Machine-learning estimates, not calculations

Crystal; Theory; Remark; Work of separation [J/m²]
MgCu2(100) (Fd-3m) on top of SrMg2N2(10-11) (P-3m1); estimated r²SCAN+rVV10; this method failed a lab check: work of separation; 1.34
YGe3(010) (Cmcm) on top of Ta4AlC3(0001) (P6_3/mmc); estimated r²SCAN+rVV10; -; 4.44
P21/c NdSe2(10-2) on Fm-3m Na2Se(111); estimated r²SCAN+rVV10; -; 0.35
Fe(110) (Im-3m) on top of Pb(110) (Fm-3m); estimated r²SCAN+rVV10; -; 2.08
SrTl(110) (Pm-3m) on top of PdSi(101) (Pnma); estimated r²SCAN+rVV10; -; 1.95
ScGe(001) (Cmcm) on top of TiSi(210) (Pnma); estimated r²SCAN+rVV10; -; 2.04
YSi2(001) (I4_1/amd) on top of ZnGa2Te4(100) (I-4); estimated r²SCAN+rVV10; this method failed a lab check: work of separation; 0.4
Re(0001) (P6_3/mmc) on top of BN(0001) (P6_3/mmc); estimated r²SCAN+rVV10; this method failed a lab check: work of separation; 0.69